Estimated by a model fitted to DFT

* wurtzite GaN, Fe_Ga-Mn_i pair: ML-HSE06 binding energy (positive if they attract) (Fermi level at mid-gap) 0.94 eV
* α-Al2O3, substitutional Y on the Al sublattice next to an Al interstitial: surrogate HSE06 binding energy, neutral complex from neutral partners 1.03 eV
* 3C-SiC, interstitial Si and a single Sb atom replacing C on neighbouring sites: ML-estimated HSE06 stabilization energy of the pair in Sb_C(+1) + Si_i(+1) → Sb_C–Si_i(+2) -0.36 eV
* beta-Si3N4 [P63/m], P_N-O_i complex: estimated HSE06 complex binding energy for total charge +3 3.49 eV
* monoclinic HfO2 [P21/c], N on O's site next to a vacancy of Hf: ML-predicted HSE06 binding energy associated with N_O(+3) + v_Hf(0) → N_O–v_Hf(+3) 5.97 eV
* bulk 2H-MoS2, nearest-neighbor pair of magnesium replacing a molybdenum atom and fluorine substituting for sulfur: surrogate HSE06 complex binding energy, F_S(+1) + Mg_Mo(-2) → F_S–Mg_Mo(-1) 2.14 eV
* HfSiO4 [I41/amd], 1NN complex of In occupying one Hf site with substitutional Be on the Si site: surrogate HSE06 binding energy of the pair in charge state -1 0.38 eV
* h-BN [P63/mmc], nearest-neighbor pair of Y at a B site and La substituting for B: surrogate HSE06 fixed-charge binding energy for La_B(+1) + Y_B(+1) → La_B–Y_B(+2) 1.17 eV
* wurtzite ZnO, Al_Zn-C_O complex: ML-HSE06 binding energy when E_F lies at the conduction band's bottom 0.72 eV
* alpha-SnO [P4/nmm], Ge on Sn's site next to interstitial Mn: surrogate HSE06 complex binding energy for total charge +3 0.26 eV
* β-Ga2O3, S substituting for O as a nearest neighbour of interstitial Ni: estimated HSE06 binding energy (positive if they attract) (Fermi level at the host's own trapped hole's level) -1.93 eV
* wurtzite AlN, nearest-neighbor pair of interstitial Co and Mg at an Al site: estimated HSE06 pair binding energy (Mg_Al(-1) + Co_i(+1) → Mg_Al–Co_i(0)) 0.86 eV